At the ML-r²SCAN level, rhombohedral Na2Cd3F8 (space group R-3m) shows a bandgap calculated with spin–orbit coupling (SOC) of 4.17 eV.
At the ML-HSE level, monoclinic C6H5Cl2N (space group P2_1/c) shows a bandgap calculated with spin–orbit coupling (SOC) of 4.34 eV.